Surrogate-model predictions

- wurtzite GaN (P63mc), interstitial H next to interstitial vanadium (V, which isn't a vacancy): ML-estimated DFT-HSE06 binding energy (positive if they attract) (between neutral defects) 2.06 eV